{"compound": "Nb2NiO", "space_group": "Cmcm", "method": "ML-DFT (r2SCAN)", "reflectance at a wavelength of 550 nm [%]": 56.1}
{"compound": "Hf6Ru7Sc16", "space_group": "Fm-3m", "method": "ML-DFT (r2SCAN)", "reflectance at a wavelength of 550 nm [%]": 52.8}